Estimates, from a fitted model

For each compound: ML-estimated C12 [GPa]; ML-estimated bulk modulus K [GPa]; ML-estimated characteristic Debye temperature [K]; ML-estimated volume per atom [Å³ per atom]; ML-estimated Young's modulus E [GPa]
La3Fe5O12 is 107, 140, 460, 12.9, 160
AgLuS₂ is 47.4, 66, 210, 22, 65
tetragonal B₂LuNi₂Os (I4/mmm, #139) is 148, 228, 400, 11.6, 260
B₂CMn₂Y is 90, 155, 580, 11.0, 260
AsK₂ is 13.0, 19.1, 200, 34, 23
Pb₀.₇Cd₀.₃I₂ is 14.3, 16.7, 110, 39, 20
Bi₈Cr₄Sc is 37.2, 62, 160, 25, 60
cubic Ge₃Sc₄ (I4̄3d, #220) is 38.4, 94, 400, 19.8, 140
Mo₃Sb₁.₁Te₅.₉ is 38.0, 44.1, 190, 26, 67
RbTl2 is 14.6, 17.9, 110, 36, 19
cubic Cs₀.₉₇Rb₀.₀₃CdF₃ (Pm3̄m, #221) is 40.1, 59, 290, 17.7, 69
Ge₃Yb is 37.1, 75, 290, 19.6, 120
Pd0.96Pt0.04 is 174, 198, 270, 14.9, 140
Br₂CsRb is 7.4, 14.5, 140, 41, 19
Ti₃.₀₄Ga₀.₀₈₈Al₀.₇₉₂Ta₀.₀₈ is 93, 112, 450, 16.9, 150
NP is 21.7, 59, 530, 13.0, 140
AuRh is 184, 207, 250, 15.3, 160
CrO is 113, 150, 510, 10.3, 160
I₃Sr is 9.2, 16.6, 120, 43, 19
Br₂CsK is 6.6, 14.2, 140, 40, 18
AgI₄K₂Na is 10.5, 14.3, 130, 38, 17
Eu3B10Co29Si4 (P4/nmm) is 119, 196, 450, 10.8, 240
K2SBr6 is 12.9, 16.4, 150, 31, 20
VGe₁.₅Si₀.₅ is 56, 144, 540, 14.4, 270